# Learned estimates of DFT results for real and hypothetical materials (not calculations)

With ML-r2SCAN + SOC, we obtain for Ca4FeBO7 (P63/mmc) a conduction spin splitting coefficient α of 0.0000 eV Å.